Machine-learning estimates for real and hypothetical materials.

Crystal & Theory & Remark & Formation energy per atom [eV atom⁻¹] \\
\hline
a-Si26.8Al9.9Y2.8O36.3N24.2 & ML-r²SCAN & a learned potential made the glass & -2.20 \\
a-Al22.6Si15O59.3N3.1 & ML-r²SCAN & a learned potential made the glass & -2.91 \\
amorphous Y44Si40La16 oxynitride with 20% N & ML-r²SCAN & a learned potential made the glass & -3.06 \\
a-TiPSeS (atomic ratio Ti:P:Se:S = 34:16:43:7) & ML-r2SCAN+D3 & a learned potential made the glass & -0.97 \\
amorphous Si13Ge9S78 & ML-r2SCAN+D3 & a learned potential made the glass & -0.29 \\
amorphous Si43La40Ta17 oxynitride with 34% N & ML-r²SCAN & a learned potential made the glass & -2.59 \\
amorphous Si84Ta16 oxynitride with 5% N & ML-r²SCAN & a learned potential made the glass & -2.79 \\
a-Al26Si15.3O37N21.7 & ML-r²SCAN & a learned potential made the glass & -2.29 \\
amorphous Sc58Si29Sr13 oxide & ML-r²SCAN & a learned potential made the glass & -3.42 \\
a-Al23.7Mg15.3Si3.4O57.6 & ML-r²SCAN & a learned potential made the glass & -3.02 \\
a-GaSiSe (atomic ratio Ga:Si:Se = 11:20:69) & ML-r2SCAN+D3 & a learned potential made the glass & -0.38 \\
a-Al25.4Si10.6Y1.9O62.1 & ML-r²SCAN & a learned potential made the glass & -3.10 \\
a-Si22.6Y9.1Ti3.1O65.2 & ML-r²SCAN & a learned potential made the glass & -3.16 \\
a-Sc15.8Al15.4Si7.3O61.5 & ML-r²SCAN & a learned potential made the glass & -3.30 \\
a-GeSbTeSe (atomic ratio Ge:Sb:Te:Se = 10:9:53:28) & ML-r2SCAN+D3 & a learned potential made the glass & 0.00 \\
a-La16.4Si13.4Al7.5O62.7 & ML-r²SCAN & a learned potential made the glass & -3.36 \\